Ca2Ni2Si (space group Fdd2) was studied in ML-r2SCAN, where its predicted bandgap energy equals 0.00 eV.

Within ML-r2SCAN, Pd2Te6W (space group P-31m, No. 162) is found to have a predicted bandgap energy of 0.00 eV.

AlH6NaRu (space group Cc, No. 9) was studied in ML-r2SCAN, where its predicted bandgap energy equals 2.81 eV.

Within ML-r2SCAN+D4, AuEu3Gd6S13 (space group I41/amd, No. 141) is found to have a predicted bandgap energy of 0.00 eV.

Within ML-r2SCAN, S2SiSr (space group Cmcm, No. 63) is found to have a predicted bandgap energy of 0.44 eV.

Within ML-r2SCAN, Al4BaGe2 (space group Cmmm, No. 65) is found to have a predicted bandgap energy of 0.00 eV.

Within ML-r2SCAN, Br6Li16MgN4 (space group P-1, No. 2) is found to have a predicted bandgap energy of 2.67 eV.

Within ML-r2SCAN, Sc6Se8Y (space group Fm-3m, No. 225) is found to have a predicted bandgap energy of 0.00 eV.